* orthorhombic Pd3Sc4Sn (#25): ML-r2SCAN meta-GGA G 30 GPa
* orthorhombic Al3Pt4Y2 (#64): ML-r2SCAN meta-GGA G 46 GPa
* Hg32Be7RhS40 (P-4): ML-r2SCAN+rVV10 G 18 GPa
* hexagonal N5TaTi4 (#194): ML-r2SCAN meta-GGA G 207 GPa